Surrogate-model predictions

cubic diamond (C), complex of the Cl interstitial and the In_C substitutional defect at nearest-neighbour separation by ML-estimated HSE06 (remark: shallow levels aren't counted) → +1/0 level, VBM-referenced 0.79 eV
sapphire (Al2O3), nearest-neighbor pair of a fluorine atom at an interstitial site and a nitrogen atom occupying an oxygen site by ML-estimated HSE06 → fixed-charge binding energy (q = 0) 1.53 eV
alpha-quartz SiO2 (P3221), 1NN complex of one P atom in place of a host Si atom with Te substituting for O by ML-HSE06 (remark: shallow levels aren't counted) → +1/-1 thermodynamic level (from VBM) 5.43 eV
HfO2 (P21/c), vanadium migration by the interstitial mechanism, monoclinic, charge +3 by ML-r²SCAN → migration barrier 2.57 eV
HfZrO4 (Pc), Ag on Hf's site next to Zn on Zr's site, an ordered alloy by ML-HSE06 (remark: shallow levels aren't counted) → -3/-4 thermodynamic level (from VBM) 1.99 eV
rhombohedral LaAlO3, interstitial S atoms in the 0 charge state by ML-r2SCAN → kinetic barrier to long-range diffusion 1.14 eV
monoclinic ZrO2, Ba on Zr's site next to C on O's site by estimated HSE06 → complex binding energy, Ba_Zr(-2) + C_O(0) → Ba_Zr–C_O(-2) 1.13 eV
In0.5Ga0.5As, with In and Ga in alternate (001) planes (the real alloy is mostly random), Na substituting for In as a nearest neighbour of an interstitial N atom by ML-estimated HSE06 → neutral complex dissociation energy 1.39 eV
SrTiO3 (I4/mcm), Ni_i with charge +1, tetragonal by estimated r2SCAN → migration barrier 1.61 eV
zinc-blende InP (F-43m), 1NN complex of substitutional Na on the In site with a single Si atom replacing In by surrogate HSE06 → binding energy associated with Na_In(-2) + Si_In(+1) → Na_In–Si_In(-1) 0.72 eV
3C-SiC, Sc interstitial carrying total charge +3 by ML-estimated r2SCAN → diffusion barrier 2.54 eV
zinc-blende ZnTe, C-on-Te substitution paired with an extra Be atom between lattice sites at nearest-neighbour distance by ML-predicted HSE06 → binding energy evaluated at the conduction band's bottom 0.71 eV